compound	symmetry	theory	result
Ga3Ir8Ti5	Pm-3m, no. 221	ML-PBEsol	magnetisation μ0M 0.06 T
Sc2Sn	P63/mmc	ML-r2SCAN	cohesive energy 4.4 eV per atom